Machine-learning estimates, not calculations

hexagonal La2O3 (P-3m1), complex of Cl occupying one O site and a single C atom replacing La at nearest-neighbour separation / estimated HSE06 / binding energy (positive if they attract) (C_La(-3) + Cl_O(+1) → C_La–Cl_O(-2)): 2.02 eV
tetragonal SrTiO3, complex of a Na atom occupying a Ti site and S replacing an O atom / ML-predicted HSE06 / binding energy (positive if they attract) (Na_Ti(-3) + S_O(0) → Na_Ti–S_O(-3)): 0.15 eV
monoclinic HfO2, nearest-neighbour pair of the W_Hf substitutional defect and a single Cu interstitial / surrogate HSE06 / energy lowering upon pairing, W_Hf(-1) + Cu_i(+1) → W_Hf–Cu_i(0): 0.87 eV
alpha-Al2O3 (R-3c), nearest-neighbor pair of a Mg atom occupying an Al site and B on the Al site / estimated HSE06 / association energy for B_Al(+1) + Mg_Al(-1) → B_Al–Mg_Al(0): 0.82 eV
zinc-blende GaP (F-43m), nearest-neighbor pair of a vacant P site and substitutional Ti on the Ga sublattice / ML-predicted HSE06 / binding energy (positive if they attract) (Ti_Ga(+1) + v_P(+1) → Ti_Ga–v_P(+2)): 0.19 eV
m-ZrO2, substitutional Ca on the Zr sublattice paired with a N interstitial / ML-predicted HSE06 / binding energy (attraction positive) for Ca_Zr(0) + N_i(+3) → Ca_Zr–N_i(+3): 1.05 eV
wurtzite AlN, Ag replacing an Al atom next to a N_i interstitial / ML-predicted HSE06 / energy lowering upon pairing, Ag_Al(-1) + N_i(0) → Ag_Al–N_i(-1): 1.83 eV
hexagonal GaN, nearest-neighbor pair of interstitial Ga and I substituting for N / ML-predicted HSE06 / binding energy of the neutral pair: 0.52 eV